compound; method; remark; estimated Tauc gap [eV]
germanium-silicon-arsenic glass (34 at.% Ge, 52 at.% Si and 14 at.% As); ML-r2SCAN with HSE06's shift; "a learned potential made the glass; this method failed a lab check"; 1.0
Y20.6Zr9.9Ti6.2O63.2 glass; ML-r2SCAN with HSE06's shift; "a learned potential made the glass; this method failed a lab check"; 4.6